Surrogate-model predictions for possibly hypothetical materials

amorphous HfSiO4–Al3Co interface by ML-DFT (r2SCAN) (remark: a learned potential made the glass) => work of separation W_sep without relaxation 1.00 J m⁻²